crystal & symmetry & theory & ε_2^inter(1.25 eV) \\
\hline
Ca2Pd & Pnma & ML-r²SCAN & 26 \\